Properties predicted by machine learning for materials that may not exist (not simulated directly)

Nb2Pd6Pt intermetallic (C2/m)
functional: ML-r²SCAN
Drude plasma energy ħΩ_p: 3.3 eV

cobalt copper germanide Co2CuGe2 (P-6m2)
functional: ML-r²SCAN
mean linear CTE at 300 K: 13 ×10⁻⁶ K⁻¹

LaCoC (P21/c)
functional: ML-r²SCAN
bulk elastic modulus: 106 GPa

cobalt silicide Co5Si (Cmmm), (010)-oriented surface
functional: ML-r²SCAN
γ_surf: 2.2 J/m^2

α-Ta(111)/cubic AlP(110) contact
functional: ML-r2SCAN+rVV10 with HSE06 band edges
remark: this method failed a lab check
electron barrier height: 0.6 eV

strontium antimonide SrSb2 (Pna21), (100)-oriented surface
functional: ML-r²SCAN
γ_surf: 0.4 J/m^2

Cs2IrBrCl5 (I4mm)
functional: ML-r2SCAN+rVV10
hole effective mass mh*: 4 m0

Sn4SeS7 (Pmm2)
functional: ML-vdW-DF3-opt2
E_f: -0.4 eV atom⁻¹

crystalline IrSn in contact with a-ZrO2
functional: ML-r²SCAN
remark: a learned potential made the glass; this method failed a lab check
effective work function: 4.4 eV

crystalline Ni3Ag in contact with a-HfO2
functional: ML-r²SCAN
remark: a learned potential made the glass
work per unit area to separate the interface without relaxation: 1.1 J/m^2

hexagonal LaGa2(0001)/chalcopyrite AgAlTe2(101) contact
functional: ML-r2SCAN+rVV10 with HSE06 band edges
remark: this method failed a lab check
electron barrier height: 0.7 eV

Si0.03125Ge0.96875/ZnSe0.9375Te0.0625 on Si(001)
functional: ML-HSE06 with spin–orbit coupling
remark: this method failed a lab check
CBO (second layer relative to the first layer): 0.0 eV

Sc6Cu2Si2TeSe12 (C2/c), 300 K
functional: ML-r²SCAN
isotopically pure lattice thermal conductivity: 1.2 W/m-K

ZrGeTe3 (Pnma)
functional: ML-r2SCAN+rVV10
electron band mass: 0.5 m0

MgS0.25Se0.75/Hg0.125Cd0.75Mg0.125S on InAs0.5P0.5(001)
functional: ML-HSE06 with spin–orbit coupling
remark: this method failed a lab check
CBO (second layer relative to the first layer): -1.3 eV

Cu2ZnSiO4 (Pc), (010)-oriented surface
functional: ML-r²SCAN
valence band maximum below the vacuum level: 4.7 eV

La2Ni3OSi4 (P-4m2)
functional: ML-r²SCAN
G: 75 GPa

copper antimonide Cu19Sb2 (P-3)
functional: ML-r²SCAN
E_f: 0.1 eV atom⁻¹

a-Al–Ge–Se (18 at.% Al, 53 at.% Ge and 29 at.% Se)
functional: ML-r2SCAN+rVV10
remark: a learned potential made the glass
density (d): 4.6 g/cm3

aluminum phosphide AlP (F-43m), vanadium atom occupying an Al lattice site
functional: an ML model of the study of a defect (r2SCAN, against HSE06's band edges)
remark: further charges may be stable
defect formation energy (DFE) with EF at the center of the band gap, under defect-favoring growth conditions: 1.6 eV

yttrium germanide Y11Ge10 (I4/mmm)
functional: ML-r²SCAN
E_f: -1.0 eV atom⁻¹

PdCoO2/AlAs(001) stack
functional: ML-r²SCAN
areal energy density of the interface: -3.7 J/m^2

amorphous Ti0.8La0.2O1.9 on GaN
functional: ML-r2SCAN with hybrid band edges
remark: a learned potential made the glass; this method failed a lab check
conduction-band offset ΔEc (insulator relative to the semiconductor): 0.8 eV

single-layer HfSe2 on a Sn(100) electrode
functional: ML-r2SCAN+rVV10 with HSE06 band edges
remark: this method failed a lab check
electron barrier height: 0.2 eV

rhodium indium sulfide Rh3In2S2 (R-3m), (0001)-oriented surface
functional: ML-r2SCAN+rVV10
γ_surf: 1.0 J/m^2

NiCO3 (P-1)
functional: ML-r2SCAN and HSE06
total (electronic + ionic) dielectric constant: 7

sodium samarium molybdenum sulfide NaSmMo2S8 (I-4), temperature: 300
functional: ML-r²SCAN
r2SCAN-BTE orientationally averaged lattice thermal conductivity at 300 K in the isotopically pure limit: 1.2 W/m-K

Hf2FeZn6 (P6/mmm)
functional: ML-r²SCAN
Drude plasma energy ħΩ_p: 3.1 eV

single-layer SnO on a Zn(0001) electrode
functional: ML-r2SCAN+rVV10
energy per unit area to separate the interface into unrelaxed slabs: 0.4 J/m^2

Al2GeWO6 (P21/c)
functional: ML-r2SCAN+U and HSE06
ε∞: 4.4

a-K–Te (8 at.% K and 92 at.% Te)
functional: ML-r2SCAN with HSE06's shift
remark: a learned potential made the glass; this method failed a lab check
estimated Eg (Tauc): 0.5 eV

Ta42Cr7B3Mo15 (I4/mmm), (211)-oriented surface
functional: ML-PBEsol
WF: 4.2 eV